Predictions of a model fitted to DFT for known or invented materials (not calculations).

ML-HSE06 run on amorphous Ta2O5-SiO2-Al2O3-MgO (molar ratio 37:47.8:8:7.2) (remark: a learned potential made the glass) finished: predicted E_g including tail states = 4.88 eV
ML-r²SCAN+rVV10 run on Li5HgC8N3 [#7] finished: predicted band-gap energy = 0.50 eV
ML-r²SCAN run on Al, dilute Au solute finished: solution enthalpy referenced to the pure solute element = -0.47 eV
an ML model of a dielectric-dependent hybrid with spin–orbit coupling run on β-In0.25Ga1.75O3/β-Al0.75Ga1.25O3 heterojunction on β-AlIn0.25Ga0.75O3(−201) (remark: this method failed a lab check) finished: valence band offset (first layer relative to the second layer) = 0.27 eV
an ML model of a dielectric-dependent hybrid with spin–orbit coupling run on NaTa0.25Sb0.75O3/BaTiO3 heterojunction on GdScO3(001) (remark: this method failed a lab check) finished: valence band offset (first layer relative to the second layer) = -0.86 eV
ML-r²SCAN run on Zr2Cu2In [#127] finished: bare plasma frequency ω_pl = 2.81 eV
ML-HSE06 with spin–orbit coupling run on Ga0.3125Al0.6875As0.0625P0.9375/ZnSe heterojunction on Al0.4375Ga0.5625As(001) (remark: this method failed a lab check) finished: valence band offset (first layer relative to the second layer) = 0.28 eV
ML-r²SCAN run on AgIr on amorphous SiO2 (remark: a learned potential made the glass; this method failed a lab check) finished: gate electrode EWF = 3.96 eV
ML-r²SCAN run on Ho3In2BiSe9 [#2] (remark: 4f levels left out) finished: predicted band-gap energy = 1.75 eV
ML-r²SCAN+U run on AlO(OH) [#8] finished: effective mass of electrons = 0.45 m_0
ML-r²SCAN on a learned potential's paths run on Sc2Te3 [#70], Te vacancy diffusion, ion charge: -2, path: the easiest finished: E_mig = 1.69 eV
ML-r²SCAN run on ErPt2 on Si(110) finished: γ_int = -0.01 J/m2